Within ML-r2SCAN+U, NiY₂F₈ in C2/m, monoclinic is found to have a net spin moment of 0.009 μB per atom.